These calculated values have been blurred a little, so none is exact

Compound	Space group	Case	Theory	Remark	Result
m-HfO2	-	Ca_Hf substitutional defect immediately neighbouring Ti on the Hf sublattice	approximate HSE06	the host may rearrange around Ca_Hf–Ti_Hf(+1); the host may rearrange around Ca_Hf–Ti_Hf(0)	ε(+1/0) above the valence band maximum 0.41 eV
α-quartz SiO2	-	nearest-neighbour configuration of F occupying one O site and substitutional Mg on the Si site	approximate HSE06	the host may rearrange around F_O–Mg_Si(+2); the host may rearrange around F_O–Mg_Si(+1)	transition level above valence band (+2/+1) 0.47 eV
HfZrO4	Pc	first-neighbour pair formed by the Ga_Hf substitutional defect and Sc on the Hf sublattice, an ordered alloy	approximate HSE06	the host may rearrange around Ga_Hf–Sc_Hf(0)	location of ε(0/-2) above the valence band edge 1.08 eV
cubic diamond (C)	-	single S atom replacing C in the first coordination shell of O on the C sublattice	approximate HSE06	O_C–S_C(0) has rearranged away from the named sites	transition level above valence band (+1/0) 2.22 eV
sinoite (Si2N2O)	-	aluminum on the silicon site	approximate HSE06	-	transition level above valence band (+1/0) -0.16 eV
diamond cubic Si	-	Se_Si substitution next to Sn at a Si site	approximate HSE06	-	transition level above valence band (+2/+1) 0.53 eV
bixbyite Y2O3	-	first-neighbour pair formed by the Ge-on-Y substitution and Ge substituting for Y	approximate HSE06	-	transition level above valence band (0/-2) 4.6 eV
rock-salt MgO	-	nearest-neighbor pair of an O vacancy and a vacancy on the O site	approximate HSE06	-	location of ε(+1/0) above the valence band edge 4.34 eV
zinc-blende BAs	-	vacancy of B next to interstitial H	approximate HSE06	-	0/-1 level, VBM-referenced 0.83 eV
rutile SnO2	-	O vacancy	approximate HSE06	-	thermodynamic charge transition level (+2/+1) from the valence band 1.99 eV
zinc-blende ZnS	-	Cl on S's site next to interstitial H	approximate HSE06	Cl_S–H_i(+2) is lower with its parts further apart	E(+2/0) − E_VBM 1.25 eV
quartz-type GeO2	-	complex of the V_Ge defect and the F-on-O substitution at nearest-neighbour separation	approximate HSE06	F_O–v_Ge(-3) may not be converged; F_O–v_Ge can rearrange into a lower defect	-1/-3 thermodynamic level (from VBM) 4.42 eV
zinc-blende GaP	-	N_P substitutional defect directly beside N at a site normally held by P	approximate HSE06	at or just beyond a band edge in HSE06	ε(-1/-2) referenced to the valence band edge 1.76 eV
4H-SiC	P63mc	Al on Si's site next to a vacancy of Si	approximate HSE06	Al_Si–v_Si(-4) may not be converged; Al_Si–v_Si can rearrange into a lower defect	ε(-3/-4) − E_V 3.78 eV
2H-MoS2	P63/mmc	Cl on S's site next to F on S's site	approximate HSE06	-	ε(+1/0) referenced to the valence band edge 0.63 eV
α-Al2O3	R-3c	1NN complex of Mg substituting for Al with the H_i defect	approximate HSE06	-	E(0/-2) − E_VBM 5.82 eV
monoclinic ZrO2	P21/c	Mg occupying one Zr site with one Ga atom in place of a host Zr atom as its nearest neighbour	approximate HSE06	the host may rearrange around Ga_Zr–Mg_Zr(-1)	transition level above valence band (-1/-3) 1.68 eV
α-CaF2	-	nearest-neighbour configuration of substitutional O on the F site and Y substituting for Ca	approximate HSE06	the host may rearrange around O_F–Y_Ca(-2)	thermodynamic charge transition level (0/-2) from the valence band 9.29 eV
wurtzite ZnO	P63mc	Ga_Zn substitution next to a Sn_Zn substitution	approximate HSE06	-	ε(+3/+1) referenced to the valence band edge 2.34 eV
wurtzite AlN	P63mc	Sc_Al-V_N pair	approximate HSE06	-	+1/0 charge-state transition energy above the VBM 3.38 eV
A-La2O3	-	missing La atom paired with a V_O vacancy	approximate HSE06	v_La–v_O(-5) may not be converged	-3/-5 charge-state transition energy above the VBM 4.79 eV
β-Si3N4	-	complex of substitutional boron on the silicon sublattice and a Ge_Si substitution	approximate HSE06	-	0/-1 charge-state transition energy above the VBM 0.41 eV
monoclinic Ga2O3	-	single C atom replacing O adjacent to a single Li interstitial	approximate HSE06	the host may rearrange around C_O–Li_i(+3)	transition level above valence band (+3/+1) 1.57 eV